{"compound": "Co-Ag-Ga compound Co₅AgGa₄", "space_group": "P4/mmm, No. 123", "method": "ML-DFT-r2SCAN", "interband ε2 (1.5 eV)": 22.6}
{"compound": "Zr-Ru compound Zr₂Ru", "space_group": "C2/m, No. 12", "method": "ML-DFT-r2SCAN", "interband ε2 (1.5 eV)": 29.9}